Estimates from a network trained on simulations for possibly hypothetical materials (not simulated directly).

When TaPd5(001) surface (No. 65) is calculated with ML-r²SCAN, the work function Φ is 4.69 eV.